Rough figures, taken from calculations and perturbed at random

crystal; symmetry; case; method; remark; result
La2O3; P-3m1; Ti in interstitial configuration with charge +4, hexagonal; approximate r2SCAN; The lowest form's or the saddle's largest moves, in the smaller cell and then in HSE06, add up to over 0.8 Å, so HSE06's value is less sure; migration barrier (within the (0 0 1) plane) 0.59 eV
C; Fd-3m; N at a C site; approximate HSE06; -; ε(+1/0) referenced to the valence band edge 3.32 eV
wurtzite AlN; P63mc; Be_Al-Ti_Al complex; approximate HSE06; -; energy of the -1/-2 transition above the valence band top 5.32 eV
3C-SiC; -; B on Si's site next to a vacancy of Si; approximate HSE06; "B_Si–v_Si(0) can rearrange into a lower defect; B_Si–v_Si can rearrange into a lower defect; v_Si can rearrange into a lower defect"; charge-conserving binding energy for B_Si(0) + v_Si(0) → B_Si–v_Si(0) 1.18 eV
α-Al2O3; -; Cl on O's site next to Zr on Al's site; approximate HSE06; -; charge-conserving binding energy for Cl_O(+1) + Zr_Al(-1) → Cl_O–Zr_Al(0) 1.36 eV
crystalline InGaZnO4, with Ga and Zn ordered in rows; -; Sn_Ga-V_Zn complex; approximate HSE06; "the host may rearrange around Sn_Ga–v_Zn(+2); a lower state of Sn_Ga–v_Zn(+2) may be missing; the host may rearrange around v_Zn(+1); a lower state of v_Zn(+1) may be missing"; binding energy (positive if they attract) (Sn_Ga(+1) + v_Zn(+1) → Sn_Ga–v_Zn(+2)) 0.03 eV
bixbyite In2O3; -; tungsten atom occupying an indium site next to an extra, interstitial oxygen atom; approximate HSE06; -; +3/+1 charge-state transition energy above the VBM 1.27 eV
diamond-cubic Ge; Fd-3m; nearest-neighbour pair of substitutional C on the Ge site and B substituting for Ge; approximate HSE06; -; binding energy (Fermi level at mid-gap) -0.87 eV
diamond cubic Si; Fd-3m; substitutional Pt on the Si sublattice paired with a Se atom occupying a Si site; approximate HSE06; -; ε(+2/+1) above the valence band maximum -0.47 eV
HfZrO4; Pc; Mg on Hf's site next to Ti on Hf's site, an ordered alloy; approximate HSE06; the host may rearrange around Mg_Hf–Ti_Hf(+1); +1/0 ionization level above the VBM 0.38 eV
InP; F-43m; B interstitial, q = +1, zinc-blende; approximate r2SCAN; -; rate-limiting migration barrier (in all three dimensions) 0.41 eV
zinc-blende SiGe; -; Ga at a site normally held by Si paired with a single F interstitial at nearest-neighbour distance, an ordered alloy; approximate HSE06; "Ga_Si–F_i(0) can rearrange into a lower defect; Ga_Si–F_i can rearrange into a lower defect"; transition level above valence band (0/-2) 1.01 eV
monoclinic HfO2; -; nearest-neighbor pair of Al on the Hf site and Al at a Hf site; approximate HSE06; -; neutral complex dissociation energy 2.14 eV
monoclinic ZrO2; -; Sc_Zr-H_i pair; approximate HSE06; -; neutral binding energy 4.4 eV
rutile GeO2; P42/mnm; F_O-V_Ge complex; approximate HSE06; "F_O–v_Ge(+1) can rearrange into a lower defect; the host may rearrange around F_O–v_Ge(+1); the host may rearrange around F_O–v_Ge(0); F_O–v_Ge can rearrange into a lower defect"; E(+1/0) − E_VBM 1.2 eV
alpha-quartz SiO2; P3221; B_Si-F_i complex; approximate HSE06; "B_Si–F_i(0) can rearrange into a lower defect; B_Si–F_i can rearrange into a lower defect; F_i(+1) can rearrange into a lower defect; F_i can rearrange into a lower defect"; Fermi-level-dependent binding energy at the valence band's top 1.52 eV
periclase (MgO); -; V_O-V_O complex; approximate HSE06; -; binding energy at E_F = the conduction band's bottom 0.13 eV
wurtzite GaN; -; In on Ga's site next to interstitial Ga; approximate HSE06; -; transition level for +3/+1 relative to the VBM 1.67 eV
molybdenite (MoS2); P63/mmc; vacancy of S next to interstitial H; approximate HSE06; -; binding energy of the complex formed via v_S(-1) + H_i(0) → v_S–H_i(-1) 2.27 eV
2H-WS2; P63/mmc; nearest-neighbor pair of Re substituting for W and N at a S site; approximate HSE06; the donor level of Re_W is probably too deep; pair binding energy (N_S(-1) + Re_W(+1) → N_S–Re_W(0)) 0.51 eV
TiO2; I41/amd; migration of interstitial Pt, anatase, charge +2; approximate r2SCAN; -; activation energy for migration (in all three dimensions) 1.73 eV
litharge-type SnO; -; In on Sn's site next to N on O's site; approximate HSE06; -; binding energy (positive if they attract) (In_Sn(-1) + N_O(-1) → In_Sn–N_O(-2)) -0.76 eV